Properties predicted by machine learning for materials that may not exist.

Ba$_{2}$Sr$_{2}$Zn$_{10}$Cu$_{3}$Ni$_{3}$ in I$\bar{4}$m2 / ML-r2SCAN / cohesive energy: 2.54 eV/atom
Ca$_{2}$Eu$_{5}$Nb$_{6}$O$_{21}$ in P$\bar{3}$m1 / ML-r2SCAN / cohesive energy: 6.52 eV/atom